Surrogate-model predictions

When Ni$_2$In$_3$(01$\bar{1}$1) [P$\bar{3}$m1] on top of TaC(100) [Fm$\bar{3}$m] is calculated with ML-estimated r2SCAN+rVV10, the work of separation is 2.16 J/m2. We ran ML-estimated r2SCAN+rVV10 on ZrPtGe(100) [Pnma] on top of Cr$_5$B$_3$(101) [I4/mcm] and found that its work of separation is 4.38 J/m2. When MgB$_2$(0001) [P6/mmm] on top of TaSb$_2$(001) [C2/m] is calculated with ML-estimated r2SCAN+rVV10, the work of separation is 4.41 J/m2. When Pd(001) in contact with CrB-type NbB(010) is calculated with ML-estimated r2SCAN+rVV10 (remark: this method has passed no lab check, and failed one on pairs that react), the work of separation is 4.85 J/m2. When ZrTe(10$\bar{1}$1) [P$\bar{6}$m2] on top of BaAu$_2$P$_4$(001) [Fddd] is calculated with ML-estimated r2SCAN+rVV10 (remark: this method failed a lab check: work of separation), the work of separation is 2.52 J/m2. When La(001) in contact with orthorhombic perovskite-type LaGaO$_3$(120) is calculated with ML-estimated r2SCAN+rVV10 (remark: this method failed a lab check: a work of adhesion's change between two substrates), the work of separation is 2.25 J/m2. When Hf$_5$Si$_3$(10$\bar{1}$0) [P6$_3$/mcm] on top of YScO$_3$(100) [Pnma] is calculated with ML-estimated r2SCAN+rVV10 (remark: this method failed a lab check: work of separation), the work of separation is 2.46 J/m2. When MoP(10$\bar{1}$1) [P$\bar{6}$m2] on top of CaCO$_3$(0001) [R$\bar{3}$c] is calculated with ML-estimated r2SCAN+rVV10 (remark: this method failed a lab check: work of separation), the work of separation is 0.86 J/m2. When TiN(100) [Fm$\bar{3}$m] on top of Ni$_3$N(0001) [P6$_3$22] is calculated with ML-estimated r2SCAN+rVV10, the work of separation is 2.69 J/m2. We ran ML-estimated r2SCAN+rVV10 on R3m MoS2(0001) on P63mc InN(11-20) and found that its work of separation is 0.46 J/m2. When Pnma GeS(001) on F-43m InP(110) is calculated with ML-estimated r2SCAN+rVV10, the work of separation is 0.45 J/m2. We ran ML-estimated r2SCAN+rVV10 on MgCu$_2$(110) [Fd$\bar{3}$m] on top of Na(110) [Im$\bar{3}$m] and found that its work of separation is 1.32 J/m2. We ran ML-estimated r2SCAN+rVV10 on Te$_3$SeO$_8$(001) [P$\bar{1}$] on top of TlI(010) [Cmcm] and found that its work of separation is 0.23 J/m2. We ran ML-estimated r2SCAN+rVV10 on ZrSiSe(001) [P4/nmm] on top of Pt$_2$Si$_3$(0001) [P6$_3$/mmc] and found that its work of separation is 0.86 J/m2. We ran ML-estimated r2SCAN+rVV10 on Rh(111) on VC(110) (rock salt structure) (remark: this method has passed no lab check, and failed one on pairs that react) and found that its work of separation is 5.05 J/m2. When HoHg(110) [Pm$\bar{3}$m] on top of Y$_3$TaO$_7$(100) [C222$_1$] is calculated with ML-estimated r2SCAN+rVV10 (remark: this method failed a lab check: work of separation), the work of separation is 1.92 J/m2.